compound	symmetry	method	remark	result
amorphous Hf43Al35La22 oxide	-	ML-r²SCAN	a learned potential made the glass	static dielectric constant 17.1
AlCr$_2$Na$_3$S$_6$	#12	ML-r²SCAN	-	formation energy -1.31 eV/atom
Y2Li	Pm	ML-r²SCAN	-	phonon-limited resistivity at 300 K 129 μΩ cm
amorphous Si96Ca4 oxynitride with 76% N	-	ML-r2SCAN+rVV10	a learned potential made the glass	Young's modulus 208 GPa